Machine-learning estimates, not calculations

ML-HSE06 predicts that P on Hf's site next to interstitial F in monoclinic HfO2 (space group P21/c) has a binding energy (positive if they attract) (Fermi level at the conduction band's bottom) of -0.1 eV.